According to ML-DFT-r2SCAN, AuZrHf [#107] has a bulk modulus of 134 GPa.
At the ML-DFT-HSE06 level, arsenic(V) oxide (As₂O₅) [#2] shows an estimated band gap of 3.67 eV.
At the ML-r²SCAN+rVV10 with HSE06 band edges level, Pbcn BiVO4(010) on Fm-3m ZrO2(111) shows a valence offset (film less substrate) of -0.18 eV.
At the ML model of a dielectric-dependent hybrid with spin–orbit coupling level, SrZr0.75Sn0.25O3/BaZrO3 on PrScO3(001) (remark: this method failed a lab check) shows an electron barrier from the first layer into the second of -0.95 eV.
According to ML-DFT-r2SCAN, a crystalline Nb₃Cr electrode on HfSiO₄ (remark: a learned potential made the glass; this method failed a lab check) has an effective work function of 4.06 eV.
At the ML-r²SCAN and r²SCAN+rVV10 level, Ga₃Gd₁₅Te₁₆Se₈ [#4] shows an electronic permittivity of 9.8.
According to ML-r²SCAN with hybrid band edges, the Al₀.₉Mg₀.₁O₁.₀₅N₀.₂₆/4H-SiC interface (remark: a learned potential made the glass; this method failed a lab check) has an electron barrier of 0.61 eV.
At the ML-r²SCAN, from the Fermi surface level, AlCuScLi [#216] shows a mean plasma frequency of 3.57 eV.
At the ML-r²SCAN+D3 level, SiAsSeS glass (atomic ratio Si:As:Se:S = 12:24:22:42) (remark: a learned potential made the glass) shows a formation energy of -0.23 eV/atom.
At the ML-DFT-r2SCAN level, a (0001)-oriented surface of Ga₄Co₁₀Mn₅Sb [#166] shows a work function of 4.54 eV.
According to ML-r²SCAN+rVV10 with HSE06 band edges, a vacant Cd site (Va_Cd) in ordered CdTe₀.₂₅S₀.₇₅ [#25] (in the growth that favours it most) (remark: further charges may be stable) has a formation energy with Fermi level in mid gap of 1.67 eV.
At the ML-r²SCAN+rVV10 level, Ag₄BaSe₃ [#63] (remark: without LO-TO splitting) shows a top optical phonon of 178 cm⁻¹.
According to ML-DFT-r2SCAN, Ra3HfNb2CdIn2O14 [P-3m1] has a hole mass of 2.42 m_e.
At the ML-r²SCAN+rVV10 level, Mo₃Se₂S₄ [#156] (at 300 K) shows an isotopically pure lattice thermal conductivity of 65 W/(m K).
According to ML-DFT-r2SCAN, Ni₁₅LiGe₆Te₆ [#146] has a shear modulus of 32.3 GPa.
According to ML-PBEsol+U, VCaRb₂F₆ [#225] has an electronic permittivity of 2.37.
At the ML-DFT-r2SCAN level, a (111)-oriented surface of NbCaSr₂O₆ [#225] shows a work function of 3.56 eV.
According to ML-r²SCAN+rVV10, RbSi₃H₃ [#11] has a shear modulus of 12.0 GPa.
At the ML-DFT-r2SCAN level, AlCrHf₂B₈ [#191] shows a plasma frequency of 3.26 eV.
At the ML-DFT-r2SCAN level, a Cr₃Pt electrode on ZrO₂ (remark: a learned potential made the glass) shows a unrelaxed work of separation of 2.87 J/m².
According to ML-DFT-r2SCAN, Re2OsN [P-6m2] has an energy of formation of -0.08 eV per atom.
At the ML-DFT-r2SCAN level, a crystalline Pt₃Ta electrode on Al₂O₃, with 4.5 O/nm² at the interface (remark: a learned potential made the glass) shows a unrelaxed work of separation of 2.71 J/m².
At the ML-DFT-r2SCAN level, WTaTe₄ [#31] shows an energy of formation of -0.26 eV per atom.
According to an ML model of a learned potential, Si–Mg–Al–O glass (16.2 at.% Si, 13.4 at.% Mg, 9.9 at.% Al and 60.6 at.% O) has a density of 2.61 g/cm³.